Task: estimate the ML-r2SCAN+rVV10 result for Cs₂Ta₃O₅Cl₇ (C2/c).
Answer: shear modulus G 19 GPa

Task: estimate the ML-r2SCAN+rVV10 with HSE06 band edges result for Pmn21 Cu2CdSiS4(010) on I-42d CuAlS2(101).
Answer: valence band discontinuity ΔEv (positive if higher in the film) -0.1 eV

Q: What does ML-r²SCAN give for a dilute Co solute in Al (Im-3m)?
A: The dissolution energy from the elemental solute is -0.8 eV.

Q: What does ML-HSE06 with spin–orbit coupling give for CdSe/In0.875Al0.125As on InAs0.3125P0.6875(110) (remark: this method failed a lab check)?
A: The valence band discontinuity ΔEv (positive if higher in the first layer) is -0.7 eV.

Task: estimate the ML-r²SCAN result for Hf₃CdB₄ (P6̄m2).
Answer: plasma energy ħω_p 4.1 eV

Task: estimate the ML-r²SCAN result for Cr₃PdNi₃ (Cmcm).
Answer: plasma energy ħω_p 2.4 eV

Task: estimate the ML-r²SCAN result for NaLaSn (P63/mmc).
Answer: plasma energy ħω_p 0.8 eV

Q: What does ML-HSE06 give for interstitial copper in SrCuO₂ (R3̄m) (remark: further charges may be stable)?
A: The (1+/0) CTL above the VBM is 2.3 eV.

Q: What does ML-r²SCAN give for Hf₆Fe₃Sb₂Ir₂Pt₂ (P6̄2m)?
A: The plasma energy ħω_p is 2.3 eV.

Task: estimate the ML-r²SCAN result for Sc6Nb3C8 (P-1).
Answer: bulk modulus 177 GPa

Q: What does ML-HSE06 give for CdGdO(CO₃)F (Imm2)?
A: The high-frequency dielectric constant is 3.1.

Q: What does ML-r²SCAN give for NbCo₁₂PdPt₁₈ (P6̄m2)?
A: The intrinsic resistivity at 300 K is 15 uOhm cm.

Task: estimate the ML-r2SCAN+rVV10 with HSE06 band edges result for Si on Zn's site in ZnSi6P2 (I41/amd) (in the growth that favours it most) (remark: further charges may be stable).
Answer: E_form (EF at midgap) 0.9 eV

Task: estimate the ML-r²SCAN result for LaCu₂ in contact with 3C-SiC(110).
Answer: γ_int 1.6 J/m²

Task: estimate the ML-PBEsol result for La4AlS3 (Pm-3m).
Answer: ΔEf -1.7 eV per atom

Q: What does ML-r²SCAN give for the (112) face of NbNi₂ (I4/mmm)?
A: The specific surface energy is 2.6 J/m².

Task: estimate the ML-r²SCAN result for Ti₈InFe₃Re₂Pt₂ (I4/mmm).
Answer: predicted energy band gap 0.0 eV

Q: What does ML-r²SCAN give for CuScTi₁₂O₂₆ (C2/m)?
A: The ΔEf is -3.2 eV per atom.

Q: What does ML-HSE06 give for amorphous Al-Si-Ti-Sr-O (cation ratio Al:Si:Ti:Sr = 51:38:5:6) (remark: a learned potential made the glass)?
A: The predicted gap with tail states is 4.8 eV.

Q: What does ML-r²SCAN give for Ca₂CuMoO₆ (P2₁/c)?
A: The CBM effective mass is 2.5 m₀.

Q: What does ML-r²SCAN give for Sr10HfZr3N12 (P-1)?
A: The bulk modulus is 81 GPa.

Task: estimate the ML-r²SCAN result for MgZn4Ge2Te4O3 (P3m1).
Answer: electronic dielectric permittivity εel (r2SCAN meta-GGA) 10

Task: estimate the ML-HSE06 with spin-orbit coupling where it matters, averaged at 300 K, over all directions result for ThSnSe₃ (Cmcm).
Answer: avg. mh* at the HSE06 level 0.4 m₀

Task: estimate the ML-r2SCAN+rVV10 result for Tl₂YGaCl₆ (R3̄).
Answer: valence-band hole effective mass 1.3 m₀

Task: estimate the ML model of the study of adsorption in HSE06 (starting from r2SCAN's structures) result for the (112̄0) face of ScAsSe₃ (R3m).
Answer: E_ads of OH (HSE06) -0.2 eV

Task: estimate the ML-r²SCAN result for a neutral calcium vacancy defect in ordered Sr₀.₂Ca₀.₈Ge (P4/mmm) (Ca-rich conditions).
Answer: formation energy E_f 2.3 eV

Q: What does ML-r2SCAN+rVV10 give for Ca₂ZnSi₂S₇ (C2/c) (T/K = 300)?
A: The lattice thermal conductivity κ_pure of isotopically pure material is 1.0 W/(m K).

Task: estimate the ML-r²SCAN result for a neutral O vacancy in Cd4Nb2O9 (P63/m) (O-rich).
Answer: formation energy E_f 4.1 eV

Q: What does ML-r2SCAN+rVV10 give for the (310) face of Zn₃Sn₈As₈Se₂ (I4/m)?
A: The E_vac − EF is 4.7 eV.

Task: estimate the ML-r²SCAN result for Sc₃CoC₄ in contact with 4H-SiC(0001̄).
Answer: γ_int 1.5 J/m²

Q: What does ML-r2SCAN+rVV10 give for Fr4Zr2SbCl16 (R3)?
A: The valence-band hole effective mass is 17 m₀.

Q: What does ML-r2SCAN+rVV10 give for F-43m TiPtSn(110) on C2/c ZnSiO3(110) (remark: this method failed a lab check)?
A: The work of separation is 1.6 J/m².